Estimates, from a fitted model

# ML-estimated highest phonon frequency of Cu₂GeMnO₄: 767 cm^-1
# ML-estimated highest phonon frequency of Al5Tl6In3O21: 773 cm^-1
# ML-estimated highest phonon frequency of Tl3Cu3V2S8: 448 cm^-1